Surrogate-model predictions

According to estimated HSE, an I substitutional on O next to N at an interstitial site in monoclinic HfO₂ (space group P2₁/c, #14) (remark: shallow levels aren't counted) has a transition level above valence band (+3/+2) of 1.56 eV.